Values estimated by a neural network.

amorphous Si78Y22 oxynitride with 46% N by ML-r²SCAN+rVV10 (remark: a learned potential made the glass) => density 3.38 g/cm³
La2Y3Sb5O20 (R-3m) by ML-r²SCAN+rVV10 => predicted band gap 3.20 eV